Surrogate-model predictions

P63/mmc Nb2AlC(0001) on I4/mcm CuAl2(211) | ML-estimated r²SCAN+rVV10 | ideal work of separation: 4.01 J m-2
film of La (001) on zabuyelite-type Li2CO3 (001) | ML-estimated r²SCAN+rVV10 (remark: this method failed a lab check: a work of adhesion's change between two substrates) | ideal work of separation: 0.43 J m-2
TaGe2 (0001) [P6222]/V2AlC (0001) [P63/mmc] interface | ML-estimated r²SCAN+rVV10 | ideal work of separation: 5.38 J m-2
RuAl (111) [Pm-3m]/YGa2 (10-11) [P6/mmm] interface | ML-estimated r²SCAN+rVV10 | ideal work of separation: 3.84 J m-2
Pnma Cs2S(001) on R-3m KTbS2(10-14) | ML-estimated r²SCAN+rVV10 | ideal work of separation: 0.4 J m-2
V (110) [Im-3m]/Na2HgO2 (110) [I4/mmm] interface | ML-estimated r²SCAN+rVV10 (remark: this method failed a lab check: work of separation) | ideal work of separation: 4.5 J m-2
R-3 NaBiO3(0001) on Pcca BiGaO3(010) | ML-estimated r²SCAN+rVV10 | ideal work of separation: 0.62 J m-2
MnTe (10-12) [P63/mmc]/PbBr2 (001) [Pnma] interface | ML-estimated r²SCAN+rVV10 | ideal work of separation: 0.43 J m-2
Be (0001) [P63/mmc]/Sn2S3 (001) [Pnma] interface | ML-estimated r²SCAN+rVV10 (remark: this method failed a lab check: work of separation) | ideal work of separation: 0.55 J m-2
Cmcm Pd3Te2(110) on P63/mmc Ti2GaN(0001) | ML-estimated r²SCAN+rVV10 | ideal work of separation: 4.1 J m-2
Ti3AlN (110) [Pm-3m]/Li2AgSb (110) [F-43m] interface | ML-estimated r²SCAN+rVV10 (remark: this method failed a lab check: work of separation) | ideal work of separation: 2.2 J m-2
NaH (100) [Fm-3m]/SrMg2Sb2 (0001) [P-3m1] interface | ML-estimated r²SCAN+rVV10 | ideal work of separation: 0.56 J m-2
NiAs (10-11) [P63/mmc]/NbN (10-10) [P-6m2] interface | ML-estimated r²SCAN+rVV10 | ideal work of separation: 1.8 J m-2
Pbcn V2C(110) on P4/nmm HfSiS(001) | ML-estimated r²SCAN+rVV10 | ideal work of separation: 2.43 J m-2
Pd4Se (001) [P-421c]/Ni3Sn4 (100) [C2/m] interface | ML-estimated r²SCAN+rVV10 | ideal work of separation: 3.62 J m-2
I4mm BaSrTi2O6(110) [perovskite (100)] on Pnnm In4Se3(010) | ML-estimated r²SCAN+rVV10 | ideal work of separation: 0.39 J m-2
Ga (111) [Cmce]/SrAs (10-10) [P-62m] interface | ML-estimated r²SCAN+rVV10 (remark: this method failed a lab check: work of separation) | ideal work of separation: 1.39 J m-2
Cmcm ZrGe2(010) on P63/mmc ZrNi3(10-11) | ML-estimated r²SCAN+rVV10 | ideal work of separation: 4.31 J m-2
Pm-3m AuZn(100) on P63/mmc Os(0001) | ML-estimated r²SCAN+rVV10 | ideal work of separation: 3.66 J m-2
film of Ir (001) on sinoite-type Si2N2O (010) | ML-estimated r²SCAN+rVV10 (remark: this method failed its lab check) | ideal work of separation: 2.76 J m-2
YSi2 (103) [I41/amd]/La2BiO2 (103) [I4/mmm] interface | ML-estimated r²SCAN+rVV10 | ideal work of separation: 1.44 J m-2
Cu (111) [Fm-3m]/ZrRu (110) [Pm-3m] interface | ML-estimated r²SCAN+rVV10 | ideal work of separation: 3.67 J m-2
Pd3S (001) [Cmcm]/Mo2B (211) [I4/mcm] interface | ML-estimated r²SCAN+rVV10 | ideal work of separation: 3.29 J m-2
film of Ag (001) on Sr-terminated orthorhombic perovskite-type SrZrO3 (101) | ML-estimated r²SCAN+rVV10 (remark: this method failed a lab check: a work of adhesion's change between two substrates) | ideal work of separation: 0.74 J m-2
Zr3AlN (010) [Cmcm]/LaPb3 (111) [Pm-3m] interface | ML-estimated r²SCAN+rVV10 | ideal work of separation: 2.53 J m-2
NbRu (101) [P4/mmm]/ZnSb2O6 (100) [P42/mnm] interface | ML-estimated r²SCAN+rVV10 (remark: this method failed a lab check: work of separation) | ideal work of separation: 4.45 J m-2
Fm-3m Rb2PtCl6(100) on Fm-3m CaO(100) | ML-estimated r²SCAN+rVV10 | ideal work of separation: 0.25 J m-2
Pm-3m HfRu(110) on R-3m KLaTe2(10-14) | ML-estimated r²SCAN+rVV10 (remark: this method failed a lab check: work of separation) | ideal work of separation: 1.43 J m-2
MgCu2 (111) [Fd-3m]/ZrO2 (111) [Fm-3m] interface | ML-estimated r²SCAN+rVV10 (remark: this method failed a lab check: work of separation) | ideal work of separation: 1.05 J m-2
Pd7Se4 (010) [P21212]/W5Si3 (101) [I4/mcm] interface | ML-estimated r²SCAN+rVV10 | ideal work of separation: 3.17 J m-2
TaNi2 (110) [I4/mmm]/Ga (001) [Cmce] interface | ML-estimated r²SCAN+rVV10 | ideal work of separation: 3.19 J m-2
LuIr2 (110) [Fd-3m]/Hf (0001) [P63/mmc] interface | ML-estimated r²SCAN+rVV10 | ideal work of separation: 5.31 J m-2